Machine-learning estimates, not calculations

With ML-estimated HSE06, we obtain for a cobalt interstitial beside niobium on the indium site in zinc-blende InP a binding energy (positive if they attract) (Nb_In(+1) + Co_i(+1) → Nb_In–Co_i(+2)) of -0.13 eV.
Calculations on Be on Zr's site next to C on O's site in HfZrO4 [Pc] (an ordered alloy) with estimated HSE06 yield a binding energy (positive if they attract) (Fermi level at the conduction band's bottom) of -0.62 eV.
Calculations on S on Si's site next to interstitial Mn in diamond cubic Si [Fd-3m] with ML-estimated HSE06 yield a binding energy (positive if they attract) (S_Si(0) + Mn_i(0) → S_Si–Mn_i(0)) of 1.5 eV.
With ML-estimated HSE06, we obtain for an extra Ni atom between lattice sites paired with a vacancy on the Si sublattice at nearest-neighbour distance in 4H-SiC a binding energy (positive if they attract) (Fermi level at the conduction band's bottom) of 2.61 eV.
Calculations on a complex of Hf at a site normally held by Al and an extra C atom between lattice sites at nearest-neighbour separation in theta-Al2O3 [C2/m] with surrogate HSE06 yield a binding energy (positive if they attract) (Hf_Al(+1) + C_i(-2) → Hf_Al–C_i(-1)) of 2.6 eV.
Calculations on the first-neighbour pair formed by a single S atom replacing O and one Cr atom in an interstitial position in polar orthorhombic HfO2 with ML-HSE06 yield a defect-pair binding energy for S_O(0) + Cr_i(+1) → S_O–Cr_i(+1) of 0.5 eV.
Calculations on a hydrogen atom at an interstitial site beside substitutional sulfur on the oxygen sublattice in Si2N2O [Cmc21] with ML-predicted HSE06 yield an energy lowering upon pairing, S_O(0) + H_i(-1) → S_O–H_i(-1) of 0.53 eV.
With surrogate HSE06, we obtain for a Ni_i interstitial beside manganese substituting for aluminum in wurtzite AlN [P63mc] an association energy for Mn_Al(0) + Ni_i(+1) → Mn_Al–Ni_i(+1) of 0.88 eV.
With ML-HSE06, we obtain for the 1NN complex of Sn at a site normally held by B with Si on the As sublattice in cubic BAs a binding energy associated with Si_As(-1) + Sn_B(+1) → Si_As–Sn_B(0) of 0.69 eV.
Calculations on one Zn atom in place of a host Mg atom adjacent to the V_Mg defect in MgO [Fm-3m] with ML-predicted HSE06 yield a binding energy (Fermi level at mid-gap) of 0.14 eV.
Calculations on Ti on Ga's site next to interstitial Na in β-Ga2O3 with estimated HSE06 yield a binding energy for Ti_Ga(+1) + Na_i(+1) → Ti_Ga–Na_i(+2) of -0.35 eV.
With ML-HSE06, we obtain for Be on In's site next to Be on In's site in bixbyite In2O3 [Ia-3] an energy gain upon Be_In(0) + Be_In(+1) → Be_In–Be_In(+1) of 1.13 eV.
Calculations on Mn at an interstitial site next to Ag on the Zn sublattice in zincite (ZnO) with ML-predicted HSE06 yield a neutral-state association energy of 2.17 eV.
With ML-predicted HSE06, we obtain for a complex of the Ca_Zr substitutional defect and a single In atom replacing Zr at nearest-neighbour separation in m-ZrO2 an association energy for Ca_Zr(-2) + In_Zr(-1) → Ca_Zr–In_Zr(-3) of -0.27 eV.
Calculations on substitutional Ta on the Mo sublattice paired with W at a Mo site in 2H-MoS2 [P63/mmc] with estimated HSE06 yield a binding energy (positive if they attract) (Fermi level at mid-gap) of -0.13 eV.
Calculations on As on Si's site next to Li on Si's site in α-quartz SiO2 with surrogate HSE06 yield a binding energy (positive if they attract) (As_Si(+1) + Li_Si(-3) → As_Si–Li_Si(-2)) of 3.5 eV.
Calculations on Mo on La's site next to W on La's site in hexagonal La2O3 [P-3m1] with ML-HSE06 yield a binding energy for Mo_La(+1) + W_La(+2) → Mo_La–W_La(+3) of 0.44 eV.
With estimated HSE06, we obtain for a C_Ga substitution paired with Y substituting for Ga in wurtzite GaN a pair binding energy for a Fermi level at mid-gap of 0.6 eV.
Calculations on a nearest-neighbor pair of W at an In site and Be at an In site in InGaZnO4 [P2/m] (an ordered alloy) with ML-predicted HSE06 yield a complex binding energy with E_F at the conduction band's bottom of 0.55 eV.
Calculations on a nearest-neighbor pair of Se in place of one As atom and a Cl atom occupying an As site in zinc-blende GaAs with ML-predicted HSE06 yield a binding energy for E_F pinned at the valence band's top of -0.48 eV.